Estimates for ideal, clean interfaces

At the ML-estimated r2SCAN+rVV10 level, P-3m1 TiTe2(0001) on P63/mmc Er(0001) shows a work of separation (WoS) of 2.05 J/m^2.
At the ML-estimated r2SCAN+rVV10 level, the Li-terminated LiAlO2 (101)–Al3Sc (111) interface (remark: this method failed a lab check: a work of adhesion's change between two substrates) shows an interfacial cleavage energy of 0.88 J/m^2.
According to ML-estimated r2SCAN+rVV10, Pd2Si (0001)/SrN2O6 (111) (remark: this method failed a lab check: work of separation) has a work of separation (WoS) of 0.53 J/m^2.
According to ML-estimated r2SCAN+rVV10, Cr3C2 (001)/Fe3Si (110) has a work of separation (WoS) of 4.9 J/m^2.
According to ML-estimated r2SCAN+rVV10, BeO (10-10)/NbBO4 (110) has a work of separation (WoS) of 0.54 J/m^2.
At the ML-estimated r2SCAN+rVV10 level, CuAu (001)/InGaAs2 (100) [zincblende (110)] (remark: this method failed a lab check: work of separation) shows a work of separation (WoS) of 2.02 J/m^2.
According to ML-estimated r2SCAN+rVV10, ZrB2 (0001)/Ir3Si (101) has a work of separation (WoS) of 6.37 J/m^2.
According to ML-estimated r2SCAN+rVV10, P6/mmm ZrB2(11-20) on P63/mcm Ti5Si3(10-10) has a work of separation (WoS) of 4.17 J/m^2.
At the ML-estimated r2SCAN+rVV10 level, WC (10-10)/PtP2 (100) (remark: this method failed a lab check: work of separation) shows a work of separation (WoS) of 3.2 J/m^2.
According to ML-estimated r2SCAN+rVV10, SrBr2 (100)/CrI3 (0001) has a work of separation (WoS) of 0.24 J/m^2.
According to ML-estimated r2SCAN+rVV10, Co2FeAl (100)/TmAu (100) has a work of separation (WoS) of 3.56 J/m^2.
According to ML-estimated r2SCAN+rVV10, Be (0001)/Ir (110) has a work of separation (WoS) of 5.24 J/m^2.
According to ML-estimated r2SCAN+rVV10, Im-3m Li(111) on P21/c MoO2(10-1) has a work of separation (WoS) of 2.66 J/m^2.
According to ML-estimated r2SCAN+rVV10, Im-3m Li(110) on I-42d CuInS2(110) (remark: this method failed a lab check: work of separation) has a work of separation (WoS) of 1.69 J/m^2.
At the ML-estimated r2SCAN+rVV10 level, Ir (111)/Ge2Sb2Te5 (0001) (remark: this method failed a lab check: work of separation) shows a work of separation (WoS) of 1.78 J/m^2.
According to ML-estimated r2SCAN+rVV10, Al (100)/AuSn4 (001) has a work of separation (WoS) of 1.15 J/m^2.